Machine-learning estimates, not calculations

Crystal & Space group & System & Functional & Migration barrier [eV] \\
\hline
Si & - & Cᵢ migration, q = -2 & surrogate HSE06 & 0.74 \\
4H-SiC & P6₃mc & Mnᵢ migration, q = +3 & ML-r2SCAN & 2.88 \\
rutile SnO₂ & P4₂/mnm & vacancy-assisted diffusion of substitutional C on Sn sites, q = -4 & ML-predicted HSE06 & 2.54 \\
GaP & - & Auᵢ migration, q = +1 & ML-estimated r2SCAN & 0.51 \\
corundum Al₂O₃ & R-3c & Nᵢ migration, q = +1 & ML-r2SCAN & 2.1 \\
GaN & - & vacancy-assisted diffusion of substitutional Cd on Ga sites, q = -4 & ML-r2SCAN & 2.22 \\
AlN & - & Mnᵢ migration, q = 0 & ML-estimated HSE06 & 1.16 \\
ZrO2 & P42/nmc & C migration by the vacancy mechanism, tetragonal, on O's site, paired with a vacancy of O, charge -2 & ML-r2SCAN & 2.79 \\
wurtzite BeO & P6₃mc & vacancy-assisted diffusion of substitutional Ta on Be sites, q = -1 & ML-r2SCAN & 2.59 \\
CdTe & - & Fᵢ migration, q = -1 & ML-HSE06 & 0.85 \\
GaSb & - & Cuᵢ migration, q = 0 & surrogate r2SCAN & 0.26 \\
AlAs & F-43m & Zr migration by the interstitial mechanism, zinc-blende, charge +4 & ML-estimated r2SCAN & 2.23 \\
CaF2 & Fm-3m & Sn migration by the interstitial mechanism, fluorite-type, charge +4 & ML-HSE06 & 2.75 \\
cuprite Cu₂O & Pn-3m & Geᵢ migration, q = +4 & surrogate r2SCAN & 0.89 \\
GaAs & - & Alᵢ migration, q = -1 & ML-estimated HSE06 & 1.14 \\
bulk 2H-WS₂ & P6₃/mmc & Taᵢ migration, q = +1 & surrogate r2SCAN & 1.32 \\
rhombohedral LiTaO₃ & R3c & vacancy-assisted diffusion of substitutional N on O sites, q = -1 & ML-estimated r2SCAN & 3.28 \\
ZnS & F-43m & Sn migration by the interstitial mechanism, zinc-blende, charge +2 & ML-estimated HSE06 & 1.06 \\
Pt & Fm-3m & Sc migration by the vacancy mechanism, fcc, on Pt's site, paired with a vacancy of Pt & ML-estimated r2SCAN & 1.56 \\
zinc-blende BAs & F-43m & vacancy-assisted diffusion of substitutional Hf on B sites, q = +1 & ML-predicted r2SCAN & 4.07 \\
Ge & - & vacancy-assisted diffusion of substitutional Au on Ge sites, q = +1 & surrogate r2SCAN & 0.92 \\
YF3 & Pnma & Zr migration by the interstitial mechanism, orthorhombic, charge +4 & ML-predicted HSE06 & 2.41 \\